Estimated by a model fitted to DFT

Q: What does surrogate HSE06 give for a complex of Ca at a site normally held by Hf and Te on the O sublattice at nearest-neighbour separation in o-HfO2 (Pca21)?
A: The binding energy for all-neutral constituents is 3.08 eV.